Estimated by a model fitted to DFT

- tetragonal YSi2(103) grown on BiCuS2(001): ML-predicted r2SCAN+rVV10 (remark: this method failed a lab check: work of separation) ideal work of separation 1.02 J m⁻²
- CuPN2(101) grown on MnO2(100): ML-predicted r2SCAN+rVV10 ideal work of separation 1.6 J m⁻²